{"compound": "AuIn2 in contact with InGaAs2(110)", "method": "ML-r2SCAN with HSE06 band edges", "remark": "this method failed a lab check", "electron Schottky barrier [eV]": 0.09}
{"compound": "tantalum monoboride in contact with InGaP2(001)", "method": "ML-r2SCAN with HSE06 band edges", "remark": "this method failed a lab check", "electron Schottky barrier [eV]": 0.84}
{"compound": "VRh3 in contact with Cd2SeTe(001)", "method": "ML-r2SCAN with HSE06 band edges", "remark": "this method failed a lab check", "electron Schottky barrier [eV]": 0.19}
{"compound": "YPt3 on InAlAs2(110)", "method": "ML-r2SCAN with HSE06 band edges", "remark": "this method failed a lab check", "electron Schottky barrier [eV]": 0.58}
{"compound": "PdIn in contact with silicon(110), with Sr segregated at the interface", "method": "ML-r2SCAN with HSE06 band edges", "remark": "this method failed a lab check", "electron Schottky barrier [eV]": 0.63}
{"compound": "erbium monosilicide in contact with gallium nitride (000-1)", "method": "ML-r2SCAN with HSE06 band edges", "remark": "this method failed a lab check; 4f levels left out", "electron Schottky barrier [eV]": 0.72}
{"compound": "TaSn2 in contact with 3C-SiC(001)", "method": "ML-r2SCAN with HSE06 band edges", "remark": "this method failed a lab check", "electron Schottky barrier [eV]": 0.45}
{"compound": "Ti3Ga in contact with beryllium telluride (001)", "method": "ML-r2SCAN with HSE06 band edges", "remark": "this method failed a lab check", "electron Schottky barrier [eV]": 1.75}